Surrogate-model predictions

Si (Fd-3m), Nb migration by the vacancy mechanism, diamond-cubic, on Si's site, paired with a vacancy of Si, charge -1 by ML-predicted r2SCAN => migration barrier 2.09 eV
m-hafnia, In_Hf-Nb_Hf associate by surrogate HSE06 => E_b (positive means attraction) for In_Hf^{×} + Nb_Hf^{•} ⇌ (In_Hf-Nb_Hf)^{•} 0.12 eV